Calculated results with some random noise added

- beta-Ga2O3 in C2/m, extra H atom between lattice sites directly beside C occupying one O site: approximate HSE06 depth of the +3/+1 level below the CBM 1.85 eV
- α-Al2O3, Zn substituting for Al: approximate HSE06 transition level for +1/0 relative to the VBM 0.5 eV
- SiC in F-43m, Ta on interstitial sites in charge state +1, 3C: approximate HSE06 (remark: r2SCAN's barrier changed by -0.30 eV from the smaller supercell to the larger, so it may not be converged in the cell's size; In r2SCAN, at the lowest form, the triplet lies only +0.33 eV from the closed shell before it relaxes, and it has a path only in the smaller cell) kinetic barrier to long-range diffusion (in all three dimensions) 1.33 eV
- monoclinic HfO2, extra, interstitial oxygen atom next to an oxygen atom at an interstitial site: approximate HSE06 (remark: O_i–O_i(0) is lower with its parts further apart) binding energy, neutral complex from neutral partners 0.18 eV
- wurtzite GaN in P63mc, H at an interstitial site adjacent to a single Sn atom replacing Ga: approximate HSE06 binding energy with pair and constituents neutral 2.38 eV
- hexagonal La2O3, F on O's site next to interstitial O: approximate HSE06 (remark: the host may rearrange around F_O–O_i(+2); the host may rearrange around F_O–O_i(+1)) (+2/+1) level measured from the valence band maximum -0.16 eV
- alpha-quartz SiO2 in P3221, N_O substitution paired with zirconium substituting for silicon: approximate HSE06 E_B (neutral) -0.58 eV
- rhombohedral LaAlO3, nearest-neighbor pair of Sr replacing a La atom and F on the O site: approximate HSE06 stabilization energy of the pair in F_O(+1) + Sr_La(-1) → F_O–Sr_La(0) -0.28 eV
- bixbyite In2O3, complex of C substituting for O and substitutional Ga on the In sublattice: approximate HSE06 stabilization energy of the pair in C_O(+2) + Ga_In(0) → C_O–Ga_In(+2) 1.03 eV
- zinc-blende ZnSe in F-43m, one Li atom in place of a host Zn atom and a vacancy on the Zn sublattice on neighbouring sites: approximate HSE06 (remark: Li_Zn–v_Zn can rearrange into a lower defect) binding energy (positive if they attract) (Li_Zn(-1) + v_Zn(-2) → Li_Zn–v_Zn(-3)) -0.99 eV
- zinc-blende AlAs, Al vacancy beside O on the As site: approximate HSE06 (remark: v_Al can rearrange into a lower defect) pair binding energy (O_As(+1) + v_Al(-3) → O_As–v_Al(-2)) 2.47 eV
- wurtzite AlN, 1NN complex of an empty Al lattice site with one Ca atom in place of a host Al atom: approximate HSE06 (remark: Ca_Al–v_Al(+1) can rearrange into a lower defect; the host may rearrange around Ca_Al–v_Al(+1); the host may rearrange around Ca_Al–v_Al(0); Ca_Al–v_Al can rearrange into a lower defect) CBM-referenced depth of ε(+1/0) 3.6 eV
- Ge, interstitially diffusing Zn in the +2 charge state, diamond-cubic: approximate HSE06 migration barrier (in all three dimensions) 0.24 eV
- HfZrO4 in Pc, Ga at a site normally held by Hf as a nearest neighbour of the N-on-O substitution, an ordered alloy: approximate HSE06 (remark: Ga_Hf–N_O(+6) may not be converged; the host may rearrange around Ga_Hf(+1); the host may rearrange around N_O(+5); N_O(+5) may not be converged) energy lowering upon pairing, Ga_Hf(+1) + N_O(+5) → Ga_Hf–N_O(+6) 2.17 eV
- diamond cubic Si in Fd-3m, interstitial C beside N replacing a Si atom: approximate HSE06 Fermi-level-dependent binding energy at the conduction band's bottom 3.21 eV
- bixbyite Y2O3, V_O-V_O complex: approximate HSE06 energy released by the reaction v_O(+1) + v_O(+2) → v_O–v_O(+3) -0.07 eV